Sn2S (tin sulfide) (space group No. 63) | ML-r²SCAN | predicted band gap E_g 0.00 eV
H12C13NClO (space group No. 2), substitutional Ti impurity at the H site | ML-r²SCAN+rVV10 with HSE06 band edges (remark: further charges may be stable) | (0/-) acceptor level above the valence band 3.44 eV
intermetallic Pd2PtZn4(100) (space group No. 65) | ML-r²SCAN | E_vac − E_F 4.42 eV
intermetallic Ca2PdZn6 (space group No. 164), neutral Zn-site vacancy, at the Zn-rich extreme | ML-r²SCAN | formation energy E_f 0.70 eV
CaTe2 (calcium telluride) (space group No. 205) | ML-HSE | high-frequency relative permittivity 6.30
MgCu2/BP(001) stack | ML-r²SCAN | interfacial energy γ 0.94 J m⁻²
Mg2PdSn3 (space group R-3m) | ML-r²SCAN | bulk modulus K 64 GPa
BeCN2 (space group No. 122), Be interstitial migration, ion charge: 2, path: the easiest | ML-r²SCAN on a learned potential's paths | diffusion barrier 0.44 eV
Cs8KMg3MoP7 (space group P63mc) | ML-r²SCAN+rVV10 | hole effective mass m_h* 1.94 mₑ
Mg2IrTcO6 (magnesium iridium technetium oxide) (space group No. 2) | ML-r²SCAN | formation energy per atom -1.91 eV atom⁻¹
glassy Y0.86Ti0.14O1.57 | ML-r²SCAN+rVV10 (remark: a learned potential made the glass) | E-modulus 115 GPa
Sr2NiVO6 (strontium nickel vanadium oxide) (space group No. 146) | ML-r²SCAN+U (remark: without LO-TO splitting) | highest Γ-point phonon frequency 755 1/cm
Mg15NiSi16As32 (space group No. 3), at a temperature of 300 K | ML-r²SCAN | isotopically pure κ_ph 10.7 W/mK
amorphous Si71Ti10B9Au10 oxide | ML-r²SCAN+rVV10 (remark: a learned potential made the glass) | ρ 2.75 g cm⁻³
intermetallic Sc3TaRh4 (space group No. 14) | ML-r²SCAN | free-carrier plasma frequency 3.69 eV
YZr3Br15 (yttrium zirconium bromide) (space group No. 167) | ML-HSE | high-frequency relative permittivity 3.82
intermetallic TiVAl4(132) (space group No. 25) | ML-RPBE | E_ads of CO (RPBE) -1.74 eV
CaSnO3/NaSbO3 on SrHfO3(001) | an ML model of a dielectric-dependent hybrid + SOC (remark: this method failed a lab check) | conduction band offset ΔE_c (positive if lower in CaSnO3) -1.70 eV
amorphous Si60Ta40 oxide | an ML model of a learned potential | ρ 4.07 g cm⁻³
amorphous Ta50W28Ba22 oxide | ML-r²SCAN (remark: a learned potential made the glass) | DC dielectric constant 13.6
TlYGeCl6 (space group No. 149) | ML-r²SCAN+rVV10 | formation energy per atom -1.76 eV atom⁻¹
Pd2HfCu (space group Cmcm) | ML-r²SCAN | free-carrier plasma frequency 4.47 eV
MgS(100) [Fm-3m] grown on Si3N4(10-10) [P31c] | ML-r²SCAN+rVV10 with HSE06 band edges | valence band offset ΔE_v (positive if lower in Si3N4) 0.38 eV
Ac3LaCo8Sb4N4 (space group No. 63), neutral N-site vacancy, at the N-rich extreme | ML-r²SCAN | formation energy E_f 1.87 eV